| Compound | Symmetry | System | Functional | Remark | Result |
|---|---|---|---|---|---|
| B impurity in Rh at T = 650 K | - | - | ML-DFT (r2SCAN) | - | grain-boundary segregation free energy ΔG_seg -1.2 eV |
| Lu4Hf3O12 | P-1 | Fe on Hf's site | ML-hybrid DFT (HSE06) | further charges may be stable | acceptor ionization energy (0/-) 1.1 eV |
| AuCu/CdSe(10-10) Schottky junction | - | - | ML-DFT (r2SCAN) | - | areal energy density of the interface 0.8 J/m2 |
| ScTi6Ge4 | R-3m | - | ML-DFT (r2SCAN) | - | estimated energy gap 0.0 eV |
| Ag3Co2PaO6 | C2/m | - | ML-r2SCAN+U | - | hole effective mass 2.5 mₑ |
| orthorhombic Nb3B4(001) covered by c-BN(110), lattice match 4 | - | - | ML-r2SCAN+rVV10 | this method failed a lab check | work per unit area to separate the interface into two free surfaces 2.8 J/m2 |
| amorphous Ti62C26Te12 oxide | - | - | ML-DFT (r2SCAN) | a learned potential made the glass | static dielectric constant ε_0 20 |
| Ga3Ag8 | C2/m | - | ML-DFT (r2SCAN) | - | estimated energy gap 0.0 eV |
| ordered Mg0.4Zn0.6Se0.2Te0.8 | I-4m2 | Te vacancy | ML-DD-RSH-CAM | further charges may be stable | acceptor ionization energy (0/-) 2.4 eV |
| MgZnO (25% Mg)–AlGaN (93.75% Al) heterointerface on Al0.5625Ga0.4375N(0001) | - | - | ML-HSE06 + SOC | this method failed a lab check | VBO (Mg0.25Zn0.75O relative to Al0.9375Ga0.0625N) 0.6 eV |
| Y2Te3 | C2/c | - | ML-r2SCAN+rVV10 | - | electron effective mass 0.4 mₑ |
| Sc5Ge | C2/m | (001) surface | ML-DFT (r2SCAN) | - | workfunction 3.4 eV |
| In0.125Ga0.875As/GaAs0.9375Sb0.0625 on GaAs(001) | - | - | ML-HSE06 + SOC | this method failed a lab check | VBO (In0.125Ga0.875As relative to GaAs0.9375Sb0.0625) -0.1 eV |
| a-Sr-Y-Si-O (cation ratio Sr:Y:Si = 45:37:18) | - | - | an ML model of a learned potential | - | mass density ρ_m 4.4 g cm⁻³ |
| NbCo2N4(0001) | P-3m1 | - | ML-DFT (r2SCAN) | - | surface energy σ 0.3 J/m2 |
| a-(Si0.6Ge0.3Sn0.1)O2 | - | - | ML-r2SCAN+rVV10 | a learned potential made the glass | material density 3.0 g cm⁻³ |
| TaNb5SnHg2Bi3 | Cmcm | - | ML-DFT (r2SCAN) | - | α_V/3 at room temperature 11 ×10⁻⁶ K⁻¹ |
| amorphous boron-carbon (47 at.% B and 53 at.% C, density 2.777 g/cm³) | - | - | ML-r2SCAN+rVV10 | a learned potential made the glass | ΔE_f 0.4 eV per atom |
| Ba2VSe4 | P21/m | (001) surface | ML-DFT (r2SCAN) | - | VBM depth below vacuum 3.1 eV |
| NbCrN/Si(110) Schottky junction | - | - | ML-DFT (r2SCAN) | - | areal energy density of the interface 0.5 J/m2 |
| bilayer InGaS3 | - | - | ML-r2SCAN+rVV10 | this method failed a lab check | energy per unit area required to separate the layers 0.26 J/m2 |
| Co(0001)/CuAl2-structured Ni2B(101) stack | - | - | ML-r2SCAN+rVV10 | this method failed a lab check | reversible work per unit area to separate the interface into two free surfaces 4.4 J/m2 |
| TaReNiB2(0 1 7) | Imm2 | - | ML-DFT (r2SCAN) | - | surface energy σ 3.2 J/m2 |
| MgPtCu4 | F-43m | - | ML-DFT (r2SCAN) | - | estimated energy gap 0.0 eV |